Calculated results with some random noise added

{"formula": "rutile SnO2", "case": "interstitial P (P_i) diffusion, charge state +3", "xc": "approximate DFT-r2SCAN", "remark": "At the lowest form or the saddle a carrier is only weakly bound, and spreads over much of the supercell", "migration energy (Em) parallel to [0 0 1] [eV]": 1.76}
{"formula": "rhombohedral LaAlO3", "case": "interstitial Sn (Sn_i) diffusion, charge state +4", "xc": "approximate DFT-HSE06", "remark": "In r2SCAN a form with the displaced host atom further from the guest, or the host further rearranged, lies up to 0.5 eV below the lowest compact form", "Em (3D) [eV]": 3.61}
{"formula": "GaSb", "sg": "F-43m", "case": "Al migration by the interstitial mechanism, zinc-blende, charge +1", "xc": "approximate DFT-r2SCAN", "Em (3D) [eV]": 1.24}